Estimates from a network trained on simulations for known or invented materials (not first-principles results).

In–Hf–Ge–Se glass (17 at.% In, 10 at.% Hf, 21 at.% Ge and 52 at.% Se) by ML-r2SCAN+rVV10 (remark: a learned potential made the glass) -> Young modulus 35.0 GPa
Si-B-O-N glass (cation ratio Si:B = 76:24, N/(N+O) = 0.51) by ML-r2SCAN+rVV10 (remark: a learned potential made the glass) -> Young modulus 140 GPa
Si-La-P-O-N glass (cation ratio Si:La:P = 73:17:10, N/(N+O) = 0.18) by ML-r2SCAN+rVV10 (remark: a learned potential made the glass) -> Young modulus 85 GPa
Ge–Sb–Se glass (14 at.% Ge, 17 at.% Sb and 69 at.% Se) by ML-r2SCAN+rVV10 (remark: a learned potential made the glass) -> Young modulus 16.1 GPa
glassy WNb (atomic ratio W:Nb = 60:40) by ML-r²SCAN (remark: a learned potential made the glass; the modulus is about 15% above a fully relaxed glass's) -> Young modulus 169 GPa
Ge–Si–Sb–Te glass (54 at.% Ge, 20 at.% Si, 5 at.% Sb and 21 at.% Te) by ML-r2SCAN+rVV10 (remark: a learned potential made the glass) -> Young modulus 58 GPa
Ge–Sb–Te glass (33 at.% Ge, 29 at.% Sb and 38 at.% Te) by ML-r2SCAN+rVV10 (remark: a learned potential made the glass) -> Young modulus 30.2 GPa
amorphous Mn52Si31Na17 oxide by ML-r2SCAN+rVV10 (remark: a learned potential made the glass) -> Young modulus 49.8 GPa
amorphous Ba52Al48 oxide by ML-r2SCAN+rVV10 (remark: a learned potential made the glass) -> Young modulus 58 GPa
Zn-In-Ga-O glass (cation ratio Zn:In:Ga = 58:32:10) by ML-r2SCAN+rVV10 (remark: a learned potential made the glass) -> Young modulus 99 GPa
AlNbLaOx glass (Al:Nb:La = 72:21:7) by ML-r2SCAN+rVV10 (remark: a learned potential made the glass) -> Young modulus 131 GPa
Si0.308C0.692:H glass (35 at.% H, 2.326 g/cm3) by ML-r2SCAN+rVV10 (remark: a learned potential made the glass) -> Young modulus 182 GPa